Estimated by a model fitted to DFT

When substitutional Ge on the Al site and a single Be atom replacing Al on neighbouring sites in alpha-Al2O3 is calculated with ML-predicted HSE06, the binding energy with pair and constituents neutral is 5.48 eV.
When a silicon atom occupying a gallium site paired with yttrium on the gallium site in β-Ga2O3 is calculated with ML-HSE06, the neutral-state association energy is 0.1 eV.
When Si on O's site next to interstitial Cr in alpha-quartz SiO2 [P3221] is calculated with ML-predicted HSE06 (remark: shallow levels aren't counted), the E(+1/0) − E_VBM is 3.86 eV.
When Mo in interstitial configuration [+3] in TiO2 [P42/mnm] (rutile) is calculated with estimated r2SCAN, the migration energy is 1.72 eV.
When Y substituting for B paired with a Zn_B substitution in bulk hexagonal BN is calculated with ML-estimated HSE06, the energy gain upon Y_B(+1) + Zn_B(+1) → Y_B–Zn_B(+2) is 0.84 eV.
We ran surrogate HSE06 on Ta occupying one Si site directly beside a single N vacancy in β-Si3N4 [P63/m] and found that its binding energy when E_F lies at the valence band's top is -0.76 eV.
When an As_Hf substitution next to La substituting for Hf in monoclinic HfO2 is calculated with ML-predicted HSE06 (remark: shallow levels aren't counted), the transition level above valence band (-2/-4) is 5.03 eV.
When a defect pair of vanadium in an interstitial position and a N-on-Ga antisite in wurtzite gallium mononitride [P6<sub>3</sub>mc] is calculated with estimated HSE06 (remark: shallow levels aren't counted), the (3+/2+) CTL above the VBM is 0.4 eV.
When Mo on C's site next to Ti on C's site in 4H-SiC is calculated with estimated HSE06, the fixed-charge binding energy for Mo_C(+1) + Ti_C(0) → Mo_C–Ti_C(+1) is 0.49 eV.
When the Ti_In substitutional defect directly beside the Ba_In substitutional defect in bixbyite In2O3 is calculated with ML-estimated HSE06, the neutral binding energy is 2.52 eV.
When S on the Te site paired with a Te vacancy with charge -2 in CdTe (zinc-blende) is calculated with estimated HSE06, the migration enthalpy is 2.06 eV.
When a complex of the Mg_Zr substitutional defect and the Y-on-Zr substitution at nearest-neighbour separation in monoclinic ZrO2 is calculated with ML-predicted HSE06 (remark: shallow levels aren't counted), the location of ε(0/-1) above the valence band edge is 0.99 eV.
When Y replacing an In atom beside Cu in place of one In atom in In0.5Ga0.5As, with In and Ga in alternate (001) planes (the real alloy is mostly random) is calculated with surrogate HSE06, the neutral-state association energy is 0.06 eV.
We ran ML-predicted HSE06 on a single Fe interstitial next to a single Se atom replacing N in wurtzite AlN (remark: shallow levels aren't counted) and found that its ε(0/-1) − E_V is 5.56 eV.
When the 0 state of interstitially diffusing Sn in zinc-blende ZnTe is calculated with ML-predicted HSE06, the migration barrier is 0.7 eV.
When the As_Si-Sn_Si complex in zinc-blende SiGe [F-43m] (an ordered alloy) is calculated with ML-estimated HSE06, the binding energy, neutral complex from neutral partners is 0.01 eV.
We ran ML-r2SCAN on Mo_Zn–V_Zn pair in the 0 charge state in wurtzite ZnO and found that its migration energy is 1.82 eV.
We ran ML-estimated HSE06 on interstitial H as a nearest neighbour of Sb substituting for C in C [Fd-3m] (remark: shallow levels aren't counted) and found that its transition level below conduction band (+2/+1) is 4.17 eV.
When Cd on Ge's site next to a vacancy of Ge in rutile GeO2 [P42/mnm] is calculated with ML-predicted HSE06 (remark: shallow levels aren't counted), the E(+1/0) − E_VBM is 0.3 eV.